Estimates for ideal, clean interfaces

| formula | theory | remark | result |
|---|---|---|---|
| Mo(110) bonded to Al-terminated Ti2AlN(0001) | estimated r²SCAN+rVV10 | this method has passed no lab check, and failed one on pairs that react | work of separation (WoS) 4.63 J m⁻² |
| film of tetragonal Nb5Si3(110) on tetragonal Li2CN2(101) | estimated r²SCAN+rVV10 | this method failed a lab check: work of separation | work of interfacial separation 1.28 J m⁻² |
| film of tetragonal LaOCl(001) on rhombohedral Ca2AsI(10-14) | estimated r²SCAN+rVV10 | - | work of interfacial separation 0.27 J m⁻² |
| film of hexagonal WC(11-20) on hexagonal YCu5(0001) | estimated r²SCAN+rVV10 | - | work of interfacial separation 3.91 J m⁻² |
| film of tetragonal Co2B(101) on TiSi2(001) (Fddd) | estimated r²SCAN+rVV10 | - | work of interfacial separation 4.1 J m⁻² |
| film of orthorhombic InS(100) on monoclinic Ca3WO6(10-1) | estimated r²SCAN+rVV10 | - | work of interfacial separation 0.61 J m⁻² |
| C2/m ZnV2O6(201) on R-3c Ga2O3(10-11) | estimated r²SCAN+rVV10 | - | work of interfacial separation 2 J m⁻² |
| I41/amd Sn(100) on P63/mmc Ti2AlN(0001) | estimated r²SCAN+rVV10 | - | work of interfacial separation 3.39 J m⁻² |
| Ca(001) bonded to NaF(001) | estimated r²SCAN+rVV10 | this method failed a lab check: a work of adhesion's change between two substrates | work of separation (WoS) 0.37 J m⁻² |
| film of cubic TaC(100) on hexagonal Zr(0001) | estimated r²SCAN+rVV10 | - | work of interfacial separation 3.51 J m⁻² |
| film of cubic LaTe(100) on tetragonal Nb5Si3(100) | estimated r²SCAN+rVV10 | - | work of interfacial separation 2.04 J m⁻² |
| film of cubic HoRh(110) on cubic Ni3Ge(100) | estimated r²SCAN+rVV10 | - | work of interfacial separation 3.86 J m⁻² |
| Immm V3B4(001) on P4/mmm TaRu(110) | estimated r²SCAN+rVV10 | - | work of interfacial separation 5.32 J m⁻² |
| film of hexagonal PtSn(10-11) on tetragonal Pr2O2Te(101) | estimated r²SCAN+rVV10 | this method failed a lab check: work of separation | work of interfacial separation 1.57 J m⁻² |
| film of cubic CsF(100) on orthorhombic Sr2Ta2O7(010) | estimated r²SCAN+rVV10 | - | work of interfacial separation 0.48 J m⁻² |
| Fm-3m LaH2(111) on P42/mnm Ti2N(110) | estimated r²SCAN+rVV10 | - | work of interfacial separation 2.02 J m⁻² |